Surrogate-model predictions (not simulated directly):

With ML-r²SCAN, we obtain for the In–Au exchange defect in CaZn3In2Fe4Au8 (P4mm) (charge: 0) a close anti-site pair energy of 0.14 eV.
Calculations on the Br–P exchange defect in Br3P (I-4) (charge: 0) with ML-r²SCAN yield a close anti-site pair energy of 3.12 eV.
With ML-r²SCAN, we obtain for the Ir–Tl exchange defect in TlIr2O3 (P-3m1) (charge: 0) a close anti-site pair energy of 3.84 eV.
With ML-r²SCAN, we obtain for the Li–In exchange defect in beta-NaFeO2-type lithium indium disulfide (charge: 0) a close anti-site pair energy of 1.11 eV.
With ML-r2SCAN+rVV10, we obtain for the P–S exchange defect in Nb2PS10 (P21212) (charge: 0) a close anti-site pair energy of 3.08 eV.
Calculations on Fe and Se on each other's sites in Fe2O2(SeO3) (P21/c) (charge: 0) with ML-r2SCAN+U yield a close anti-site pair energy of 2.50 eV.
With ML-r²SCAN, we obtain for the Ca–Ni exchange defect in Ca4Si4NiS10 (P-4) (charge: 0) a close anti-site pair energy of 2.37 eV.
With ML-r2SCAN+rVV10, we obtain for the Bi–Sr exchange defect in tristrontium dibismuthide (P-3m1) (charge: 0) a close anti-site pair energy of 5.34 eV.